{"compound": "GeLi2MgO4", "space_group": "Pc, No. 7", "system": "neutral O-site vacancy, O-rich conditions", "method": "ML-r2SCAN", "formation energy [eV]": 4.54}
{"compound": "AlGa3N4(010) (Cm) [wurtzite (11-20)] covered by SrCl2(111) (Fm-3m)", "method": "ML-r²SCAN+rVV10 with HSE06 band edges", "VBO (SrCl2 relative to AlGa3N4) [eV]": -1.82}
{"compound": "Ag(100) contact to monolayer BiOI", "method": "ML-r²SCAN+rVV10 with HSE06 band edges", "remark": "this method failed a lab check", "electron injection barrier [eV]": -0.57}
{"compound": "Bi2CaGa2O7", "space_group": "C2, No. 5", "method": "ML-r2SCAN", "conduction-band effective mass [mₑ]": 0.83}